Q: What does ML-r2SCAN meta-GGA give for Sn$_2$PtGe [I$\bar{4}$2d]?
A: The interband ε$_2$ at 0.5 eV is 41.9.

Task: estimate the ML-r2SCAN meta-GGA result for In$_3$AgRh$_2$Y$_3$ [P$\bar{6}$2m].
Answer: interband ε$_2$ at 0.5 eV 58